Output of a DFT surrogate for materials that may not exist (not first-principles results).

Q: What does ML-DFT-r2SCAN give for Sr3Ni2Zn2As4 (P-3m1)?
A: The square root of the mean-square Fermi velocity is 4.12 ×10⁵ m/s.

Task: estimate the ML-DFT-r2SCAN result for Y$_{3}$Rh$_{2}$PtGa$_{3}$ (P$\bar{6}$2m).
Answer: square root of the mean-square Fermi velocity 4.23 ×10⁵ m/s

Q: What does ML-DFT-r2SCAN give for Co$_{4}$PtGa$_{5}$ (P4/mmm)?
A: The square root of the mean-square Fermi velocity is 5.54 ×10⁵ m/s.

Q: What does ML-DFT-r2SCAN give for Na$_{9}$Sn$_{12}$Se$_{8}$S$_{4}$ (Pm)?
A: The square root of the mean-square Fermi velocity is 5.56 ×10⁵ m/s.

Q: What does ML-DFT-r2SCAN give for SrAgMg2Ga (I-4m2)?
A: The square root of the mean-square Fermi velocity is 6.72 ×10⁵ m/s.

Task: estimate the ML-DFT-r2SCAN result for Sc6V4Sn4Te8Se15 (R-3).
Answer: square root of the mean-square Fermi velocity 1.92 ×10⁵ m/s

Task: estimate the ML-DFT-r2SCAN result for SrYMg$_{2}$Ag$_{8}$ (R3m).
Answer: square root of the mean-square Fermi velocity 5.52 ×10⁵ m/s

Q: What does ML-DFT-r2SCAN give for Ti$_{2}$NiZr$_{2}$ (Pmmn)?
A: The square root of the mean-square Fermi velocity is 2.32 ×10⁵ m/s.

Q: What does ML-DFT-r2SCAN give for CoAg$_{4}$ (Immm)?
A: The square root of the mean-square Fermi velocity is 7.88 ×10⁵ m/s.

Task: estimate the ML-DFT-r2SCAN result for Ca$_{5}$Al$_{6}$Ir$_{9}$Ru$_{6}$Au$_{4}$ (Cmmm).
Answer: square root of the mean-square Fermi velocity 3.31 ×10⁵ m/s

Task: estimate the ML-DFT-r2SCAN result for MgCu6Ga5 (Cmmm).
Answer: square root of the mean-square Fermi velocity 11.1 ×10⁵ m/s

Q: What does ML-DFT-r2SCAN give for MgRhGeZr (P4/n)?
A: The square root of the mean-square Fermi velocity is 4.18 ×10⁵ m/s.

Q: What does ML-DFT-r2SCAN give for Ti$_{6}$Pt$_{7}$Cu$_{16}$ (Fm$\bar{3}$m)?
A: The square root of the mean-square Fermi velocity is 2.48 ×10⁵ m/s.

Q: What does ML-DFT-r2SCAN give for YPdGa$_{2}$Al$_{4}$ (P4/mmm)?
A: The square root of the mean-square Fermi velocity is 8.5 ×10⁵ m/s.

Q: What does ML-DFT-r2SCAN give for LiTa$_{2}$GeRu$_{12}$ (Pnn2)?
A: The square root of the mean-square Fermi velocity is 2.88 ×10⁵ m/s.

Q: What does ML-DFT-r2SCAN give for Zr8SiSn3Sb12 (P2/m)?
A: The square root of the mean-square Fermi velocity is 5.01 ×10⁵ m/s.

Q: What does ML-DFT-r2SCAN give for PdAgAu (Imm2)?
A: The square root of the mean-square Fermi velocity is 9.4 ×10⁵ m/s.

Task: estimate the ML-DFT-r2SCAN result for Ba$_{8}$Ga$_{9}$Ge$_{3}$Sb$_{4}$Rh$_{16}$ (P$\bar{3}$m1).
Answer: square root of the mean-square Fermi velocity 3.55 ×10⁵ m/s

Q: What does ML-DFT-r2SCAN give for NbRhIn (P$\bar{6}$2m)?
A: The square root of the mean-square Fermi velocity is 3.43 ×10⁵ m/s.

Q: What does ML-DFT-r2SCAN give for LaRh2Cu2B (Cmm2)?
A: The square root of the mean-square Fermi velocity is 4.22 ×10⁵ m/s.

Task: estimate the ML-DFT-r2SCAN result for CrMoRhIr (Pmm2).
Answer: square root of the mean-square Fermi velocity 4.43 ×10⁵ m/s

Task: estimate the ML-DFT-r2SCAN result for Co$_{7}$GeN$_{2}$ (P4/mmm).
Answer: square root of the mean-square Fermi velocity 2.26 ×10⁵ m/s

Task: estimate the ML-DFT-r2SCAN result for Ba$_{5}$PtIn$_{4}$ (P4/mmm).
Answer: square root of the mean-square Fermi velocity 5.43 ×10⁵ m/s

Task: estimate the ML-DFT-r2SCAN result for YRu$_{2}$Bi$_{3}$ (Cmcm).
Answer: square root of the mean-square Fermi velocity 3.72 ×10⁵ m/s